* BiIn2Se4 [P4/nnc], H_i center: ML-DD-RSH-CAM (remark: further charges may be stable) transition level ε(+1/0) measured from the VBM 1.6 eV